Machine-learning estimates for known or invented materials

At the ML-r2SCAN level, intermetallic Mg$_2$Sc$_3$TiAl$_2$ [P2$_1$/m] shows a heat of formation of -0.22 eV per atom.
According to ML-r2SCAN, intermetallic V$_2$Mn$_3$Ga [P$\bar{1}$] has a heat of formation of -0.19 eV per atom.
At the ML-r2SCAN level, Li$_2$CsIn$_2$AlTe$_6$ [I$\bar{4}$2d] shows a heat of formation of -0.86 eV per atom.
At the ML-r2SCAN+U level, the rubidium lanthanum fluoride Rb$_2$LaF$_6$ [C2/m] shows a heat of formation of -3.37 eV per atom.
According to ML-r2SCAN+rVV10, alpha-Bi$_4$(P$_2$Se$_6$)$_3$ has a heat of formation of -0.26 eV per atom.
According to ML-r2SCAN+rVV10, KVMoO6 [P1] has a heat of formation of -2.37 eV per atom.
According to ML-HSE06, CsGa$_3$SbAsS$_2$ [Pmc2$_1$] has a heat of formation of -0.68 eV per atom.
According to ML-r2SCAN+rVV10, La$_3$Sb$_2$AsPb$_6$O$_3$ [Pm$\bar{3}$m] has a heat of formation of -1.42 eV per atom.